* (010)-oriented Gd2O2S surface (P2), from the bulk band edges: ML-hybrid DFT (HSE06) ionization potential 6.14 eV
* Ti7Sr2O16 (R-3): ML-DFT (r2SCAN) static dielectric constant κ 83